{"compound": "Ge/Hg₀.₁₂₅Cd₀.₃₁₂₅Mg₀.₅₆₂₅S (substrate: Si₀.₇₅Ge₀.₂₅(110))", "method": "ML-HSE06 + spin-orbit coupling", "remark": "this method failed a lab check", "valence band discontinuity ΔE_v (positive if higher in Ge) [eV]": 2.33}
{"compound": "GaAs/GaAs₀.₈₁₂₅Sb₀.₁₈₇₅ (substrate: Si(001))", "method": "ML-HSE06 + spin-orbit coupling", "remark": "this method failed a lab check", "valence band discontinuity ΔE_v (positive if higher in GaAs) [eV]": -0.31}
{"compound": "In₀.₆₈₇₅Al₀.₁₈₇₅Ga₀.₁₂₅P/In₀.₁₂₅Ga₀.₈₇₅As (substrate: GaAs(001))", "method": "ML-HSE06 + spin-orbit coupling", "remark": "this method failed a lab check", "valence band discontinuity ΔE_v (positive if higher in In₀.₆₈₇₅Al₀.₁₈₇₅Ga₀.₁₂₅P) [eV]": -0.56}
{"compound": "GaAs/Hg₀.₁₂₅Zn₀.₈₇₅S₀.₂₅Se₀.₇₅ (substrate: GaAs(001))", "method": "ML-HSE06 + spin-orbit coupling", "remark": "this method failed a lab check", "valence band discontinuity ΔE_v (positive if higher in GaAs) [eV]": 0.83}
{"compound": "In₀.₂₅Al₀.₇₅N/AlN (substrate: ZnO(101̄0))", "method": "ML-HSE06 + spin-orbit coupling", "remark": "this method failed a lab check", "valence band discontinuity ΔE_v (positive if higher in In₀.₂₅Al₀.₇₅N) [eV]": 0.27}
{"compound": "AlAs/In₀.₆₈₇₅Ga₀.₃₁₂₅As₀.₂₅P₀.₇₅ (substrate: GaP₀.₆₂₅Sb₀.₃₇₅(001))", "method": "ML-HSE06 + spin-orbit coupling", "remark": "this method failed a lab check", "valence band discontinuity ΔE_v (positive if higher in AlAs) [eV]": -0.30}
{"compound": "GaAs₀.₃₇₅Sb₀.₆₂₅/In₀.₈₁₂₅Al₀.₁₈₇₅As (substrate: InP₀.₃₁₂₅Sb₀.₆₈₇₅(001))", "method": "ML-HSE06 + spin-orbit coupling", "remark": "this method failed a lab check", "valence band discontinuity ΔE_v (positive if higher in GaAs₀.₃₇₅Sb₀.₆₂₅) [eV]": 0.48}
{"compound": "AlP0.6875Sb0.3125/GaAs0.9375P0.0625 on GaAs(001)", "method": "ML-HSE06 + spin-orbit coupling", "remark": "this method failed a lab check", "valence band discontinuity ΔE_v (positive if higher in AlP₀.₆₈₇₅Sb₀.₃₁₂₅) [eV]": -0.15}
{"compound": "In₀.₅Al₀.₁₈₇₅Ga₀.₃₁₂₅As/In₀.₁₂₅Al₀.₀₆₂₅Ga₀.₈₁₂₅As₀.₅Sb₀.₅ (substrate: Hg₀.₃₁₂₅Mg₀.₆₈₇₅Se(110))", "method": "ML-HSE06 + spin-orbit coupling", "remark": "this method failed a lab check", "valence band discontinuity ΔE_v (positive if higher in In₀.₅Al₀.₁₈₇₅Ga₀.₃₁₂₅As) [eV]": -0.43}
{"compound": "Si₀.₀₉₃₇₅Ge₀.₉₀₆₂₅/Zn₀.₄₃₇₅Mg₀.₅₆₂₅S₀.₆₈₇₅Te₀.₃₁₂₅ (substrate: GaAs(001))", "method": "ML-HSE06 + spin-orbit coupling", "remark": "this method failed a lab check", "valence band discontinuity ΔE_v (positive if higher in Si₀.₀₉₃₇₅Ge₀.₉₀₆₂₅) [eV]": 1.37}
{"compound": "GaAs₀.₁₈₇₅Sb₀.₈₁₂₅/Al₀.₇₅Ga₀.₂₅As (substrate: GaAs(110))", "method": "ML-HSE06 + spin-orbit coupling", "remark": "this method failed a lab check", "valence band discontinuity ΔE_v (positive if higher in GaAs₀.₁₈₇₅Sb₀.₈₁₂₅) [eV]": 1.46}
{"compound": "Al₀.₂₅Ga₀.₇₅As₀.₆₂₅Sb₀.₃₇₅/In₀.₄₃₇₅Al₀.₃₁₂₅Ga₀.₂₅As (substrate: InP(001))", "method": "ML-HSE06 + spin-orbit coupling", "remark": "this method failed a lab check", "valence band discontinuity ΔE_v (positive if higher in Al₀.₂₅Ga₀.₇₅As₀.₆₂₅Sb₀.₃₇₅) [eV]": 0.40}
{"compound": "In0.375Al0.625As0.125P0.875/In0.5625Al0.3125Ga0.125P on GaAs(001)", "method": "ML-HSE06 + spin-orbit coupling", "remark": "this method failed a lab check", "valence band discontinuity ΔE_v (positive if higher in In₀.₃₇₅Al₀.₆₂₅As₀.₁₂₅P₀.₈₇₅) [eV]": -0.09}
{"compound": "GaP/In₀.₇₅Al₀.₂₅As (substrate: GaAs(001))", "method": "ML-HSE06 + spin-orbit coupling", "remark": "this method failed a lab check", "valence band discontinuity ΔE_v (positive if higher in GaP) [eV]": -0.41}
{"compound": "In0.125Ga0.875As/In0.3125Al0.6875As on GaAs(001)", "method": "ML-HSE06 + spin-orbit coupling", "remark": "this method failed a lab check", "valence band discontinuity ΔE_v (positive if higher in In₀.₁₂₅Ga₀.₈₇₅As) [eV]": 0.30}
{"compound": "Al₀.₈₇₅Ga₀.₁₂₅As₀.₉₃₇₅Sb₀.₀₆₂₅/In₀.₂₅Al₀.₇₅As₀.₆₈₇₅P₀.₃₁₂₅ (substrate: AlAs₀.₆₂₅Sb₀.₃₇₅(001))", "method": "ML-HSE06 + spin-orbit coupling", "remark": "this method failed a lab check", "valence band discontinuity ΔE_v (positive if higher in Al₀.₈₇₅Ga₀.₁₂₅As₀.₉₃₇₅Sb₀.₀₆₂₅) [eV]": 0.14}
{"compound": "In₀.₀₆₂₅Al₀.₉₃₇₅N/Al₀.₃₇₅Ga₀.₆₂₅N (substrate: InN(0001))", "method": "ML-HSE06 + spin-orbit coupling", "remark": "this method failed a lab check", "valence band discontinuity ΔE_v (positive if higher in In₀.₀₆₂₅Al₀.₉₃₇₅N) [eV]": -0.23}
{"compound": "GaSb/Al₀.₅Ga₀.₅As (substrate: Ge(110))", "method": "ML-HSE06 + spin-orbit coupling", "remark": "this method failed a lab check", "valence band discontinuity ΔE_v (positive if higher in GaSb) [eV]": 1.50}
{"compound": "In0.4375Al0.5625As0.375P0.625/Ge on InP(001)", "method": "ML-HSE06 + spin-orbit coupling", "remark": "this method failed a lab check", "valence band discontinuity ΔE_v (positive if higher in In₀.₄₃₇₅Al₀.₅₆₂₅As₀.₃₇₅P₀.₆₂₅) [eV]": -1.10}
{"compound": "Al₀.₄₃₇₅Ga₀.₅₆₂₅As₀.₆₂₅P₀.₃₇₅/In₀.₈₇₅Ga₀.₁₂₅P (substrate: In₀.₃₇₅Al₀.₆₂₅As(001))", "method": "ML-HSE06 + spin-orbit coupling", "remark": "this method failed a lab check", "valence band discontinuity ΔE_v (positive if higher in Al₀.₄₃₇₅Ga₀.₅₆₂₅As₀.₆₂₅P₀.₃₇₅) [eV]": 0.24}
{"compound": "Zn₀.₆₈₇₅Cd₀.₃₁₂₅Se/Zn₀.₁₂₅Mg₀.₈₇₅S₀.₃₁₂₅Se₀.₆₈₇₅ (substrate: Zn₀.₇₅Cd₀.₂₅Se(001))", "method": "ML-HSE06 + spin-orbit coupling", "remark": "this method failed a lab check", "valence band discontinuity ΔE_v (positive if higher in Zn₀.₆₈₇₅Cd₀.₃₁₂₅Se) [eV]": 0.91}
{"compound": "In₀.₈₁₂₅Al₀.₁₈₇₅Sb/In₀.₈₇₅Al₀.₁₂₅Sb (substrate: InSb(110))", "method": "ML-HSE06 + spin-orbit coupling", "remark": "this method failed a lab check", "valence band discontinuity ΔE_v (positive if higher in In₀.₈₁₂₅Al₀.₁₈₇₅Sb) [eV]": -0.01}
{"compound": "InAs₀.₄₃₇₅P₀.₅₆₂₅/InAs (substrate: GaSb(001))", "method": "ML-HSE06 + spin-orbit coupling", "remark": "this method failed a lab check", "valence band discontinuity ΔE_v (positive if higher in InAs₀.₄₃₇₅P₀.₅₆₂₅) [eV]": -0.12}
{"compound": "ZnS₀.₃₁₂₅Te₀.₆₈₇₅/In₀.₇₅Al₀.₂₅As (substrate: AlAs₀.₃₁₂₅Sb₀.₆₈₇₅(001))", "method": "ML-HSE06 + spin-orbit coupling", "remark": "this method failed a lab check", "valence band discontinuity ΔE_v (positive if higher in ZnS₀.₃₁₂₅Te₀.₆₈₇₅) [eV]": -0.07}